Surrogate-model predictions

Task: estimate the ML-r²SCAN+rVV10 result for a tetragonal SnO (001)/orthorhombic SrV$_2$O$_6$ (001) stack.
Answer: work of separation 0.31 J/m²

Q: What does ML-r²SCAN+rVV10 give for F-43m TaRuSb(100) on Fm-3m NaI(110)?
A: The work of separation is 0.65 J/m².

Q: What does ML-r²SCAN+rVV10 give for a rhombohedral CdCl$_2$ (0001)/cubic NaCl (110) stack?
A: The work of separation is 0.17 J/m².

Task: estimate the ML-r²SCAN+rVV10 result for Fd-3m NdPt2(111) on P4/mmm TiAl(001).
Answer: work of separation 3.89 J/m²

Q: What does ML-r²SCAN+rVV10 give for a hexagonal Mg (10-11)/cubic Co (111) stack?
A: The work of separation is 2.66 J/m².

Task: estimate the ML-r²SCAN+rVV10 result for a cubic PdGa (100)/tetragonal ZnF$_2$ (100) stack (remark: this method failed a lab check: work of separation).
Answer: work of separation 0.6 J/m²

Task: estimate the ML-r²SCAN+rVV10 result for a cubic HoRh (110)/hexagonal TaSi$_2$ (0001) stack.
Answer: work of separation 3.51 J/m²

Task: estimate the ML-r²SCAN+rVV10 result for Pm-3m NdZn(111) on Pm-3m PrB6(111).
Answer: work of separation 2.26 J/m²

Task: estimate the ML-r²SCAN+rVV10 result for a cubic YP (100)/cubic Rh$_2$P (100) stack.
Answer: work of separation 3.74 J/m²

Q: What does ML-r²SCAN+rVV10 give for a cubic SrS (100)/tetragonal MgGeAs$_2$ (110) stack?
A: The work of separation is 0.51 J/m².

Task: estimate the ML-r²SCAN+rVV10 result for Pm-3m HoRh(110) on F-43m ZnTe(100) (remark: this method failed a lab check: work of separation).
Answer: work of separation 1.67 J/m²

Task: estimate the ML-r²SCAN+rVV10 result for a rhombohedral Pt$_2$Te$_3$ (0001)/trigonal InSiTe$_3$ (0001) stack (remark: this method failed a lab check: work of separation).
Answer: work of separation 0.4 J/m²